Crystal & Space group & System & Method & Remark & Result \\
\hline
Pd31Se6 & Cmm2, No. 35 & - & ML-r2SCAN+rVV10 & - & predicted bandgap 0.00 eV \\
Ni47Si16P & I4/mmm, No. 139 & - & ML-r2SCAN meta-GGA & - & predicted bandgap 0.00 eV \\
CaCuBSi2 & I-4m2, No. 119 & - & ML-r2SCAN meta-GGA & - & predicted bandgap 0.00 eV \\
TlAgMo2O8 & P-3m1 & - & ML-r2SCAN meta-GGA & - & CBM effective mass 3.2 m_e \\
Ti6IrAl & P4mm, No. 99 & - & ML-r2SCAN meta-GGA & - & ΔHf -0.38 eV per atom \\
K2Ti6O13 & C2/m & (110) surface & ML-RPBE & - & DFT (RPBE) adsorption energy for N* 2.18 eV \\
(0001)-oriented Ti2MnSi3 surface & P3_112, No. 151 & - & ML-r2SCAN meta-GGA & - & surface formation energy 2.07 J/m² \\
Mo3Ag/a-Al2O3 stack & - & - & ML-r2SCAN meta-GGA & a learned potential made the glass; this method failed a lab check & EWF 3.99 eV \\